Learned estimates of DFT results (not calculations):

cesium silver bismuth iodide double perovskite by ML-HSE06 -> optical permittivity ε$_{opt}$ 5.29
Fe$_4$ZnMn$_2$La$_4$O$_{16}$ in P6/mmm by ML-HSE06 -> optical permittivity ε$_{opt}$ 5.35
lithium iron vanadium oxide (LiFeV$_4$O$_{12}$) in C2 by ML-HSE06 -> optical permittivity ε$_{opt}$ 3.89
ordered Ba$_{0.25}$Sr$_{0.5}$Ca$_{0.25}$TiO$_3$ in P-1 by ML-HSE06 -> optical permittivity ε$_{opt}$ 4.79
Bi$_3$Ag$_4$Li$_6$TeAs$_3$Se$_{17}$ in C2 by ML-r2SCAN -> optical permittivity ε$_{opt}$ 10.4
MnCl$_2$·H$_2$O in Pna2$_1$ by ML-r2SCAN+U+rVV10 and HSE06 -> optical permittivity ε$_{opt}$ 2.90
Ge$_2$As$_2$S$_7$ in Fdd2 by ML-r2SCAN and HSE06 -> optical permittivity ε$_{opt}$ 4.48
ordered Mg$_2$Sn$_{0.5}$Ge$_{0.5}$O$_4$ in R-3m by ML-r2SCAN0 -> optical permittivity ε$_{opt}$ 3.03
zinc hafnium tantalum oxide (ZnHfTa$_2$O$_8$) in C2/c by ML-r2SCAN -> ion-clamped dielectric constant (r²SCAN) 4.70
iron scandium tantalum oxide (FeScTaO$_5$) in Cc by ML-r2SCAN -> optical permittivity ε$_{opt}$ 4.98
Ca$_2$B$_2$SeS$_4$ in I-42d by ML-r2SCAN and r2SCAN+rVV10 -> optical permittivity ε$_{opt}$ 4.94
silver gallium titanium oxide (AgGaTi$_3$O$_8$) in P-1 by ML-HSE06 -> optical permittivity ε$_{opt}$ 4.60
barium hafnium ruthenium oxide (Ba$_8$Hf$_3$Ru$_5$O$_{24}$) in R-3m by ML-r2SCAN -> optical permittivity ε$_{opt}$ 7.22
NaBr·2H$_2$O in P-1 by ML-HSE06 -> optical permittivity ε$_{opt}$ 2.29
cobalt magnesium aluminum sulfide (CoMgAlS$_4$) in P4$_1$ by ML-r2SCAN+U and HSE06 -> optical permittivity ε$_{opt}$ 6.61
ordered Ba$_{0.75}$Ca$_{0.25}$S in Cmmm by ML-r2SCAN and r2SCAN+rVV10 -> optical permittivity ε$_{opt}$ 4.51